Estimated by a model fitted to DFT

Calculations on Pm-3m Pd3Sn(110) on P-3m1 La2O3(01-11) with ML-predicted r2SCAN+rVV10 (remark: this method failed a lab check: work of separation) yield a work of separation per unit area of 1.17 J/m².

With ML-predicted r2SCAN+rVV10, we obtain for the cubic ZrRh$_3$ (100)/trigonal La$_2$O$_2$S (01-11) interface (remark: this method failed a lab check: work of separation) a work of separation per unit area of 1.73 J/m².

With ML-predicted r2SCAN+rVV10, we obtain for the cubic LiAlSi (110)/SiO$_2$ (100) [I-42d] interface a work of separation per unit area of 1.89 J/m².

Calculations on a Ga (010) coating on VN (001) (rock salt structure) with ML-predicted r2SCAN+rVV10 (remark: this method has passed no lab check, and failed one on pairs that react) yield an interface separation energy of 1.34 J/m².

Calculations on Fm-3m Pt(111) on I4/mcm TiSb2(110) with ML-predicted r2SCAN+rVV10 yield a work of separation per unit area of 3.77 J/m².

With ML-predicted r2SCAN+rVV10, we obtain for the cubic V$_3$Ge (111)/orthorhombic Pd$_3$Te$_2$ (021) interface a work of separation per unit area of 3.57 J/m².

With ML-predicted r2SCAN+rVV10, we obtain for Cmcm CrB(021) on F-43m GaP(110) (remark: this method failed a lab check: work of separation) a work of separation per unit area of 3.27 J/m².

Calculations on F-43m NdPdBi(110) on P4/nmm BaHI(001) with ML-predicted r2SCAN+rVV10 yield a work of separation per unit area of 0.5 J/m².

Calculations on the trigonal GeO$_2$ (10-10)/orthorhombic SiS$_2$ (100) interface with ML-predicted r2SCAN+rVV10 yield a work of separation per unit area of 0.75 J/m².

With ML-predicted r2SCAN+rVV10, we obtain for Fm3̄m Tl₂PtCl₆ (100)/I4̄ BAsO₄ (100) a work of separation per unit area of 0.2 J/m².

Calculations on the orthorhombic Zr$_3$AlN (021)/tetragonal TaTe$_4$ (100) interface with ML-predicted r2SCAN+rVV10 yield a work of separation per unit area of 2 J/m².

Calculations on the cubic Ni (110)/trigonal Zr$_5$Te$_6$ (10-10) interface with ML-predicted r2SCAN+rVV10 yield a work of separation per unit area of 2.86 J/m².

Calculations on Au(001) on B-ended ZrB2(0001) (aluminium diboride structure) with ML-predicted r2SCAN+rVV10 (remark: this method has passed no lab check, and failed one on pairs that react) yield an interface separation energy of 3.06 J/m².

With ML-predicted r2SCAN+rVV10, we obtain for the cubic NdHg (100)/tetragonal LaCuOSe (100) interface (remark: this method failed a lab check: work of separation) a work of separation per unit area of 1.72 J/m².

With ML-predicted r2SCAN+rVV10, we obtain for the cubic FeRh (111)/monoclinic TaSe$_3$ (10-1) interface a work of separation per unit area of 1.77 J/m².

With ML-predicted r2SCAN+rVV10, we obtain for the cubic Rh (111)/tetragonal PtS (100) interface (remark: this method failed a lab check: work of separation) a work of separation per unit area of 2.34 J/m².

Calculations on the cubic InAs (110)/hexagonal K$_3$Bi (10-10) interface with ML-predicted r2SCAN+rVV10 yield a work of separation per unit area of 0.49 J/m².

Calculations on the orthorhombic CuSe$_2$ (101)/hexagonal VP (10-10) interface with ML-predicted r2SCAN+rVV10 yield a work of separation per unit area of 2 J/m².

With ML-predicted r2SCAN+rVV10, we obtain for the tetragonal Mo$_2$N (001)/orthorhombic TlI (001) interface (remark: this method failed a lab check: work of separation) a work of separation per unit area of 0.95 J/m².

With ML-predicted r2SCAN+rVV10, we obtain for the rhombohedral CaCO$_3$ (0001)/tetragonal Bi$_2$O$_2$Se (103) interface a work of separation per unit area of 0.63 J/m².

Calculations on La(111) on Mg-ended KMgF3(001) (cubic perovskite structure) with ML-predicted r2SCAN+rVV10 (remark: this method failed a lab check: a work of adhesion's change between two substrates) yield an interface separation energy of 0.62 J/m².

With ML-predicted r2SCAN+rVV10, we obtain for the tetragonal CaCrO$_4$ (100)/hexagonal AlN (10-10) interface a work of separation per unit area of 0.94 J/m².

With ML-predicted r2SCAN+rVV10, we obtain for the orthorhombic ZrGe$_2$ (010)/monoclinic AlNbO$_4$ (20-1) interface (remark: this method failed a lab check: work of separation) a work of separation per unit area of 0.73 J/m².

Calculations on the tetragonal Ba$_2$SnO$_4$ (001)/cubic ScNiSb (100) interface with ML-predicted r2SCAN+rVV10 yield a work of separation per unit area of 1.12 J/m².